{"compound": "CuNiSe2", "space_group": "P-6m2", "method": "ML-r²SCAN", "magnetic energy difference ΔE = E_other − EFM (lowest-energy other order) [meV per magnetic atom]": -10}